{"formula": "tetragonal ScPd9Ga2", "sg": "P4/mmm, No. 123", "case": "(1 0 1) face", "xc": "ML-RPBE", "O adsorption energy (RPBE) [eV]": 0.27}
{"formula": "tetragonal Ba2CuUO6", "sg": "I4/m, No. 87", "case": "Hf substituting for Ba", "xc": "ML-r2SCAN with HSE06 band edges", "remark": "further charges may be stable", "ε(+/0) − Ev [eV]": 2.55}
{"formula": "MgSeO3", "sg": "Pnma", "case": "Cl on O's site", "xc": "ML-r2SCAN with HSE06 band edges", "remark": "further charges may be stable", "ε(0/−) − Ev [eV]": 4.05}
{"formula": "orthorhombic KBeF3 (potassium trifluoroberyllate)", "sg": "P212121, No. 19", "xc": "ML-r2SCAN", "ε∞": 1.86}
{"formula": "rhombohedral Tl4CaO3", "sg": "R-3m, No. 166", "case": "(20-25) face, from the bulk band edges", "xc": "ML-r2SCAN+U", "IP [eV]": 4.38}
{"formula": "trigonal SrV2O6 (strontium metavanadate)", "sg": "P-31m, No. 162", "case": "(0001) face, from the bulk band edges", "xc": "ML-r2SCAN", "IP [eV]": 4.45}
{"formula": "HfRh/AlAs(001)", "xc": "ML-r2SCAN with HSE06 band edges", "remark": "this method failed a lab check", "electron injection barrier [eV]": 0.76}
{"formula": "monoclinic MgNiPd2Se2O12", "sg": "Cc, No. 9", "xc": "ML-r2SCAN+U", "bulk modulus [GPa]": 149}
{"formula": "La(HBaS2)3", "sg": "R3m", "xc": "ML-r2SCAN", "ε∞": 4.08}
{"formula": "monoclinic In7GaO12", "sg": "C2/c, No. 15", "case": "F substituting for O", "xc": "ML-HSE06", "remark": "further charges may be stable", "ε(+/0) − Ev [eV]": 2.66}
{"formula": "cubic Zn3Si", "sg": "Pm-3m, No. 221", "case": "(1 1 0) face", "xc": "ML-r2SCAN", "WF [eV]": 4.30}
{"formula": "amorphous Co73B21W6", "xc": "ML-r2SCAN", "remark": "a learned potential made the glass; the modulus is about 15% above a fully relaxed glass's", "modulus of elasticity [GPa]": 190}